Approximate values: calculated results with some random noise added.

For the association energy (energy cost of separating the pair) for (Lu_{Hf}–Nb_{Hf}) (q = +1) formed from Lu_{Hf} (q = 0) + Nb_{Hf} (q = +1) for a Nb_{Hf}-Lu_{Hf} pair in monoclinic HfO2, the approximate PBE0 value is about 0.07 eV.
The approximate r2SCAN interface segregation energy with respect to a bulk-like site in GaAs for a substitutional Ge impurity (Ga or In site) at the In0.25Ga0.75As/GaAs(001) interface (0.78×10¹⁴ per cm²) is -0.08 eV.
System: the TiNi2Ga/Si(001) metal-semiconductor junction (remark: this method failed its lab check); functional: approximate r²SCAN with HSE06 band edges; electron Schottky barrier: about 0.27 eV.
The migration barrier in all three dimensions that approximate HSE06 assigns to fluorine hopping between interstitial positions in diamond-cubic C (Fd-3m, no. 227, 1+ charge state) (remark: The program warned of excitonic_instability at the lowest form or on the highest hop, so an electronic state may not be the lowest; At the highest saddle the closed shell isn't the lowest electronic state; If the spin changes on the way, to 2 unpaired electrons, the barrier in HSE06 could be as low as 4.49 eV) is about 4.82 eV.
For reference, the approximate r2SCAN metastable E(3+/2+) - E_VBM for a Va_{Te}-In_{Cd} pair in zinc-blende CdTe (F-43m, no. 216) is about 0.29 eV.
Within approximate r2SCAN, the solute–vacancy pair binding energy (negative = repulsive) for migration of the Si_{Ru}–Va_{Ru} pair in hcp Ru (P63/mmc, no. 194) comes to about 0.35 eV.
Question: For a Va_{O}-Va_{O} pair in monoclinic HfO2 (P21/c, no. 14), what is the E(-/2-) - E_VBM in approximate r2SCAN? Answer: about 4.4 eV.
